# Neural-network predictions for known or invented materials

With ML-r2SCAN, we obtain for a dilute solid solution of cobalt in aluminum (Al) a heat of solution from its element of -0.71 eV. With ML-HSE06, we obtain for a Sb atom occupying a Sn lattice site (Sb$_{Sn}$) in stannite SnBeCu$_2$S$_4$ (remark: further charges may be stable) a transition level above valence band (0/-1) of 0.93 eV. With ML-r2SCAN, we obtain for PbAl$_2$Pd$_2$Ir (P4/mmm, #123) a shear modulus of 43.4 GPa. With ML-r²SCAN+rVV10 with HSE06 band edges, we obtain for a tetragonal TaO$_2$(110)/hexagonal SrP(10$\bar{1}$0) stack (remark: this method failed a lab check) an electron barrier of 0.47 eV.